Properties predicted by machine learning for possibly hypothetical materials (not calculations)

When tetragonal BaSrTi<sub>2</sub>O<sub>6</sub>(110) [perovskite (100)] with a cubic Si(110) overlayer is calculated with ML-r2SCAN+rVV10 (remark: this method failed a lab check), the interfacial work of separation is 1.55 J m⁻².

When non-crystalline As–Sb–Te–Se (20 at.% As, 17 at.% Sb, 47 at.% Te and 16 at.% Se) is calculated with ML-r2SCAN+D3 (remark: a learned potential made the glass), the ΔE<sub>form</sub> is 0.04 eV atom⁻¹.

When largely disordered LaMo on amorphous Al2O3 is calculated with ML-r²SCAN (remark: a learned potential made the glass; this method failed a lab check), the Φ<sub>m</sub>,eff is 3.21 eV.

We ran ML-r²SCAN on a neutral V<sub>O</sub> center in zinc metasilicate (ZnSiO<sub>3</sub>) [R-3] (O-rich) and found that its formation enthalpy is 5.70 eV.

We ran ML-r²SCAN on HfSr intermetallic [P-6m2] and found that its E<sub>f</sub> is 0.23 eV atom⁻¹.

We ran ML-r²SCAN on a single Pb ↔ Au site swap in PdAu<sub>2</sub>Pb<sub>2</sub> intermetallic [R-3m] (charge: 0) and found that its energy cost of swapping two nearby atoms is 0.82 eV.

When aluminum oxyfluoride (AlOF) [Pmn2<sub>1</sub>] is calculated with ML-r2SCAN+U (remark: without LO-TO splitting), the highest Γ-point phonon frequency is 861 cm^-1.

We ran ML-r²SCAN on GeTeO<sub>4</sub> [P2<sub>1</sub>/m] and found that its ε(0) is 12.0.